## Rb10LaSm3Ag2Sb8 [P-1], (12-2) surface
an ML model of the study of adsorption in HSE06 (starting from r2SCAN's structures) results
S adsorption energy (HSE06): -1.59 eV

## TlBaTaSe$_{4}$(100) [#11]
ML-RPBE results
RPBE-calculated oxygen adsorption energy ΔE_O*: 1.56 eV

## SrIrRh2 [Cmcm], (010) surface
ML-RPBE results
RPBE-calculated nitrogen adsorption energy ΔE_N*: -0.01 eV

## La$_{2}$Co$_{2}$In(11$\bar{2}$3) [#149]
ML-r2SCAN results
r²SCAN adsorption energy of H: -0.85 eV

## Ba$_{2}$Zn$_{2}$Si(0001) [#166]
ML-BEEF-vdW, on RPBE's structures results
adsorption energy ΔE_H calculated with the BEEF-vdW functional: -0.47 eV

## Er$_{3}$TiO(13$\bar{1}$) [#8]
ML-BEEF-vdW, on RPBE's structures results
adsorption energy ΔE_H calculated with the BEEF-vdW functional: -1.07 eV

## C1 Cr2 Mn1(011) surface [Pnma]
ML-RPBE results
RPBE-calculated hydrogen adsorption energy ΔE_H*: -0.63 eV

## Ta$_{3}$Sn(0001) [#164]
an ML model of the study of adsorption in HSE06 (starting from r2SCAN's structures) results
H adsorption energy (HSE06): -1.05 eV

## Li$_{4}$CaN$_{2}$(114) [#141]
an ML model of the study of adsorption in HSE06+D4 (starting from r2SCAN's structures) results
oxygen adsorption energy E$_{ads}$ at the HSE06-D4 level: -0.44 eV

## TaWC(001) [#129]
ML-r2SCAN results
r²SCAN adsorption energy of H: 0.10 eV

## Nd$_{5}$Co$_{6}$Se$_{4}$N$_{4}$(111) [#65]
ML-RPBE results
RPBE-calculated hydrogen adsorption energy ΔE_H*: -0.61 eV

## ThNiRhGe$_{2}$(112) [#129]
ML-r2SCAN results
r²SCAN adsorption energy of H: -0.66 eV